Hg0.1875Zn0.25Cd0.4375Mg0.125Te/CdTe heterojunction, coherently strained to (001)-oriented CdTe | ML-HSE06 with spin–orbit coupling (remark: this method failed a lab check) | hole barrier from the first layer into the second 0.08 eV
Si0.15625Ge0.75Sn0.09375/Ga0.875In0.125As heterojunction, coherently strained to (001)-oriented In0.4375Ga0.5625P | ML-HSE06 with spin–orbit coupling (remark: this method failed a lab check) | hole barrier from the first layer into the second 0.57 eV